Machine-learning estimates, not calculations

formula & method & remark & work of separation [J m-2] \\
\hline
cubic PtSn2(110)/cubic YH2(111) & ML-r²SCAN+rVV10 & - & 1.49 \\
P63/mmc CuS(0001) on P4mm PbTiO3(100) & ML-r²SCAN+rVV10 & this method failed a lab check: work of separation & 0.85 \\
cubic Mo3Ge(111)/cubic Co2MnSi(111) & ML-r²SCAN+rVV10 & - & 5.31 \\
monoclinic MoO2(10-1)/tetragonal NbIr(101) & ML-r²SCAN+rVV10 & - & 3.31 \\
orthorhombic PtO2(010)/orthorhombic ZrGeTe4(010) & ML-r²SCAN+rVV10 & - & 0.85 \\
cubic Pd(110)/cubic Ag2MoO4(110) & ML-r²SCAN+rVV10 & this method failed a lab check: work of separation & 1.95 \\
cubic GaP(111)B/cubic LiI(111) & ML-r²SCAN+rVV10 & - & 0.59 \\
Ti(0001)/bismite-structured Bi2O3(010) interface & ML-r²SCAN+rVV10 & this method failed a lab check: a work of adhesion's change between two substrates & 3.57 \\
W(110) [Im-3m]/orthorhombic Cu3Sn(021) & ML-r²SCAN+rVV10 & - & 3.49 \\
cubic PrCd(111)/rhombohedral PtCoO2(0001) & ML-r²SCAN+rVV10 & - & 4.72 \\
tetragonal ZrSiSe(001)/tetragonal ZnGeAs2(100) & ML-r²SCAN+rVV10 & this method failed a lab check: work of separation & 0.19 \\
tetragonal Sn(100)/cubic Pb(111) & ML-r²SCAN+rVV10 & - & 0.98 \\
tetragonal IrO2(100)/trigonal Mg3Sb2(10-11) & ML-r²SCAN+rVV10 & this method failed a lab check: work of separation & 2.24 \\
hexagonal Ho(10-11)/hexagonal Mg(0001) & ML-r²SCAN+rVV10 & - & 1.76 \\
Cmcm YSi(111) on C2/m MgV2O6(001) & ML-r²SCAN+rVV10 & this method failed a lab check: work of separation & 1.67 \\
tetragonal NbP(001)/tetragonal NbGa3(112) & ML-r²SCAN+rVV10 & - & 4.09 \\
Fm-3m Pt(100) on F-43m GaAs(111)B & ML-r²SCAN+rVV10 & this method failed a lab check: work of separation & 3.12 \\
Os(0001)/TiO2(110) (rutile type) interface & ML-r²SCAN+rVV10 & this method failed a lab check: a work of adhesion's change between two substrates & 1.37 \\
cubic SrMg(110)/cubic Pt(110) & ML-r²SCAN+rVV10 & - & 3.76 \\
Fd-3m Si(110) on P213 FeSi(110) & ML-r²SCAN+rVV10 & - & 3.24 \\
P63/mmc ScTe(10-13) on I4/mcm Co2B(110) & ML-r²SCAN+rVV10 & - & 3.51 \\
TiSi2(021) [Cmcm]/tetragonal TiAl(101) & ML-r²SCAN+rVV10 & - & 3.15 \\
cubic KTaO3(100)/tetragonal AgGaS2(101) & ML-r²SCAN+rVV10 & - & 0.87 \\
tetragonal HfH2(112)/rhombohedral Ba3Nb2O8(01-12) & ML-r²SCAN+rVV10 & this method failed a lab check: work of separation & 1.43 \\